Estimates for ideal, clean interfaces

Im-3m Fe(111) on Fm-3m LaH2(111) was studied in surrogate r2SCAN+rVV10, where its work of separation (WoS) equals 2.89 J m-2.

Within surrogate r2SCAN+rVV10, P63/mcm Y5Ge3(0001) on Pmmn Cu3Al(001) is found to have a work of separation (WoS) of 2.48 J m-2.

TiAl(101) on Mo2C(110) was studied in surrogate r2SCAN+rVV10 (remark: this method has passed no lab check, and failed one on pairs that react), where its interfacial cleavage energy equals 3.87 J m-2.

Within surrogate r2SCAN+rVV10, Fm-3m Na2S(111) covered by F-43m ZnSe(110) is found to have a work of separation (WoS) of 0.29 J m-2.

Within surrogate r2SCAN+rVV10, Fm-3m SrSe(100) covered by R3m GeTe(11-20) is found to have a work of separation (WoS) of 0.43 J m-2.

Within surrogate r2SCAN+rVV10, Pm-3m Pd3Sn(100) on Pnma TiSi(110) is found to have a work of separation (WoS) of 3.52 J m-2.

P42/mnm IrO2(100) on P21/c Pt5Se4(001) was studied in surrogate r2SCAN+rVV10, where its work of separation (WoS) equals 1.46 J m-2.

Within surrogate r2SCAN+rVV10, I4/mmm Sr2TiO4(001) covered by P63/mmc TiSe(10-10) (remark: this method failed a lab check: work of separation) is found to have a work of separation (WoS) of 0.31 J m-2.

Within surrogate r2SCAN+rVV10, Fm-3m Co(100) covered by Fm-3m Pb(110) is found to have a work of separation (WoS) of 2.36 J m-2.

Within surrogate r2SCAN+rVV10, Pm-3m NdZn(100) covered by Fm-3m ScS(100) is found to have a work of separation (WoS) of 1.7 J m-2.

Fm-3m InTe(100) covered by Pm-3m HfRu(110) was studied in surrogate r2SCAN+rVV10, where its work of separation (WoS) equals 2.22 J m-2.

P63/mmc Ti2AlC(0001) on Fm-3m PbS(110) was studied in surrogate r2SCAN+rVV10 (remark: this method failed a lab check: work of separation), where its work of separation (WoS) equals 2.85 J m-2.